Values estimated by a neural network (not simulated directly):

hexagonal magnesium diboride (10-11) covered by cubic YMg(110) was studied in ML-r²SCAN+rVV10, where its CPD equals 0.18 eV.
Within ML-r²SCAN+rVV10, Rb2MgO2 (rubidium magnesium oxide) (space group #72) is found to have an estimated minimum direct band gap of 3.15 eV.